Machine-learning estimates for known or invented materials (not first-principles results)

When amorphous silicon zirconium aluminum oxynitride (Zr/(Si+Zr+Al) = 0.15, Al/(Si+Zr+Al) = 0.03, N/(N+O) = 0.46) is calculated with ML-r2SCAN+rVV10 (remark: a learned potential made the glass), the ΔE_form is -2.10 eV atom⁻¹.

We ran ML-r2SCAN on amorphous Co0.55C0.27La0.18 alloy (remark: a learned potential made the glass) and found that its ΔE_form is 0.06 eV atom⁻¹.